Surrogate-model predictions

Q: What does surrogate HSE06 give for Ta occupying one Zr site in the first coordination shell of a single Mn atom replacing Zr in Hf0.5Zr0.5O2 in hafnia's polar orthorhombic form, with Hf and Zr in alternate (001) planes?
A: The Fermi-level-dependent binding energy at the conduction band's bottom is -0.89 eV.

Task: estimate the surrogate HSE06 result for the P-on-Zn substitution next to Sn occupying one Zn site in crystalline InGaZnO4, with Ga and Zn ordered in rows.
Answer: binding energy in the neutral charge state 0.19 eV

Task: estimate the surrogate HSE06 result for the Zn_Si substitutional defect next to a single Cl interstitial in hafnon (HfSiO4).
Answer: binding energy (positive if they attract) (Fermi level at the conduction band's bottom) -0.49 eV

Q: What does estimated HSE06 give for Ta on Y's site next to interstitial H in cubic Y2O3 (Ia-3)?
A: The binding energy (positive if they attract) (Ta_Y(0) + H_i(-1) → Ta_Y–H_i(-1)) is 0.21 eV.

Task: estimate the ML-HSE06 result for a complex of interstitial Fe and interstitial O in BN (F-43m).
Answer: equilibrium binding energy at the conduction band's bottom 1.03 eV

Q: What does surrogate HSE06 give for Cu on W's site next to interstitial Cu in tungstenite (WS2) (P63/mmc)?
A: The pair binding energy at total charge 0 is 0.99 eV.

Q: What does ML-estimated HSE06 give for a nearest-neighbor pair of a N_i interstitial and a Ti atom occupying a Ca site in fluorite CaF2?
A: The defect-pair binding energy for Ti_Ca(+2) + N_i(+2) → Ti_Ca–N_i(+4) is -1.05 eV.

Q: What does ML-predicted HSE06 give for a Hf atom occupying an Al site paired with an extra, interstitial Cu atom in zinc-blende AlAs (F-43m)?
A: The energy released by the reaction Hf_Al(+1) + Cu_i(+1) → Hf_Al–Cu_i(+2) is -0.15 eV.

Q: What does estimated HSE06 give for As on O's site next to a vacancy of Hf in polar orthorhombic HfO2?
A: The binding energy (attraction positive) for As_O(+3) + v_Hf(0) → As_O–v_Hf(+3) is 7.91 eV.

Q: What does surrogate HSE06 give for a complex of an As atom occupying a Si site and a Fe atom at an interstitial site in 4H-SiC?
A: The binding energy (positive if they attract) (Fermi level at mid-gap) is -0.5 eV.

Q: What does ML-HSE06 give for the Se_Si substitutional defect as a nearest neighbour of an extra Li atom between lattice sites in Si-I?
A: The E_B (neutral) is 0.54 eV.

Task: estimate the surrogate HSE06 result for the 1NN complex of substitutional Te on the As site with a single Li atom replacing B in zinc-blende BAs.
Answer: pair binding energy at total charge 0 1.08 eV